Surrogate-model predictions

compound & method & remark & result \\
\hline
ZrTe$_{2}$(0001) [P-3m1]/NdOBr(001) [P4/nmm] junction & ML-estimated r²SCAN+rVV10 & this method failed a lab check: work of separation & separation work 0.2 J/m2 \\
TiC(110) covered by Mo(110) & ML-estimated r²SCAN+rVV10 & this method has passed no lab check, and failed one on pairs that react & ideal work of separation (W$_{sep}$) 5.23 J/m2 \\
CuI(111)A [F-43m]/RbSmS$_{2}$(0001) [R-3m] junction & ML-estimated r²SCAN+rVV10 & - & separation work 0.27 J/m2 \\
Cu(100) [Fm-3m]/CoSn(10-10) [P6/mmm] junction & ML-estimated r²SCAN+rVV10 & - & separation work 3.02 J/m2 \\
Ta$_{4}$AlC$_{3}$(0001) [P6$_{3}$/mmc]/GeS(100) [Pnma] junction & ML-estimated r²SCAN+rVV10 & this method failed a lab check: work of separation & separation work 2.89 J/m2 \\
Nb$_{2}$GaC(0001) [P6$_{3}$/mmc]/ZnS(110) [F-43m] junction & ML-estimated r²SCAN+rVV10 & this method failed a lab check: work of separation & separation work 2.84 J/m2 \\
Fm-3m Pd(111) on I4/m Zr5Te4(110) & ML-estimated r²SCAN+rVV10 & - & separation work 2.53 J/m2 \\
BaNb$_{7}$O$_{9}$(001) [P4/mmm]/TbMg(100) [Pm-3m] junction & ML-estimated r²SCAN+rVV10 & - & separation work 2.53 J/m2 \\
SrPd$_{2}$(111) [Fd-3m]/Ba$_{5}$Nb$_{4}$O$_{15}$(0001) [P-3m1] junction & ML-estimated r²SCAN+rVV10 & this method failed a lab check: work of separation & separation work 1.69 J/m2 \\
BaO(110) covered by Ag(111) & ML-estimated r²SCAN+rVV10 & this method failed a lab check: a work of adhesion's change between two substrates & ideal work of separation (W$_{sep}$) 0.78 J/m2 \\
I4/mmm TiAl3(112) on P63/mmc Mg(10-10) & ML-estimated r²SCAN+rVV10 & - & separation work 1.8 J/m2 \\
MoGe$_{2}$(001) [Pnma]/AlInN$_{2}$(110) [Pmc2$_{1}$] [wurtzite (10-10)] junction & ML-estimated r²SCAN+rVV10 & this method failed a lab check: work of separation & separation work 2.09 J/m2 \\